Estimated by a model fitted to DFT

compound, symmetry, case, functional, result
HfZrO4 (HZO), No. 7, "Zr_i-O_i pair, alloy with ordered site occupancy", ML-estimated HSE06, binding energy (positive if they attract) (O_i(-2) + Zr_i(-1) → O_i–Zr_i(-3)) 0.39 eV
ZnO (zinc oxide), -, H_i-P_O pair, ML-estimated HSE06, binding energy (positive if they attract) (P_O(+3) + H_i(+1) → P_O–H_i(+4)) -0.76 eV
Si (silicon), -, Mn_i-As_Si pair, estimated HSE06, binding energy (positive if they attract) (As_Si(+1) + Mn_i(0) + e⁻ → As_Si–Mn_i(0)) 0.36 eV
2H-tungsten diselenide, -, V_Se-Lu_W pair, ML-estimated HSE06, binding energy (positive if they attract) (Lu_W(-1) + v_Se(0) → Lu_W–v_Se(-1)) 0.61 eV